Values estimated by a neural network for materials that may not exist (not first-principles results)

Calculations on the Sr2FeO3Br homobilayer with ML-r2SCAN+rVV10 (remark: this method failed a lab check) yield a reversible work of separation per unit interface area of 0.32 J m-2.

Calculations on the SnSeS homobilayer with ML-r2SCAN+rVV10 (remark: this method failed a lab check) yield a reversible work of separation per unit interface area of 0.25 J m-2.

Calculations on HfBa2RbO4F (#140) with ML-HSE06 yield an estimated bandgap energy of 5.3 eV.

With ML-r2SCAN, we obtain for Sc8IrGa2 (C2/m) an unscreened plasma frequency of 1.6 eV.

Calculations on H in Co at 450 K with ML-r2SCAN yield a Gibbs energy of GB segregation of -0.2 eV.

Calculations on HfMg4N4 (#63) with ML-r2SCAN (remark: without LO-TO splitting) yield a top zone-centre optical mode of 772 cm-1.

Calculations on Bi5Te6 (#12) with ML-r2SCAN yield an estimated bandgap energy of 0.0 eV.

Calculations on the Fe_Zn defect in Zn2BaSi2O7 (#63) with ML-r2SCAN with HSE06 band edges (remark: further charges may be stable) yield an acceptor ionization energy (0/-1) of 5.3 eV.

Calculations on Mn3H34C16N8O15 (#31) with ML-r2SCAN+rVV10 yield a bulk modulus of 25 GPa.

Calculations on Ge0.26As0.13Se0.61 glass with an ML model of a learned potential yield a ρ of 4.1 g/cm³.

Calculations on the Mn2NiSe4 (20-1) surface (#12) with ML-RPBE yield a N adsorption energy (RPBE) of 1.9 eV.

Calculations on InCuPd4 (#12) with ML-r2SCAN yield an E_form of -0.3 eV atom⁻¹.

Calculations on LaRuMnC2 (I-4m2) with ML-r2SCAN yield an estimated bandgap energy of 0.0 eV.

With ML-r2SCAN, we obtain for the CoMn3B4 (001) surface (#6) a surface formation energy of 2.6 J m-2.

With ML-r2SCAN, we obtain for YPd3 deposited on InGaAs2(110) a specific interfacial energy of 0.3 J m-2.

With ML-r2SCAN, we obtain for Ag with Mg in solid solution (400 K) a Gibbs energy of GB segregation of -0.2 eV.